These calculated values have been blurred a little, so none is exact

When N on O's site next to Zr on Al's site in α-Al2O3 in R-3c is calculated with approximate HSE06 (remark: N_O–Zr_Al(+4) may not be converged; the host may rearrange around N_O–Zr_Al(+4)), the transition level above valence band (+4/+2) is 1.07 eV.

We ran approximate HSE06 on C on O's site next to a vacancy of O in HfO2 in Pca21 and found that its transition level above valence band (0/-2) is 4.32 eV.

We ran approximate HSE06 on vanadium (V, which isn't a vacancy) on Si's site next to interstitial H in 4H-SiC in P63mc and found that its transition level above valence band (0/-1) is 1.63 eV.

We ran approximate HSE06 on Zn on Al's site in wurtzite AlN in P63mc and found that its transition level above valence band (0/-1) is 1.06 eV.

We ran approximate HSE06 on Sc on Hf's site next to Si on Hf's site in HfZrO4 in Pc (an ordered alloy) (remark: the host may rearrange around Sc_Hf–Si_Hf(+1)) and found that its transition level above valence band (+1/0) is 0.29 eV.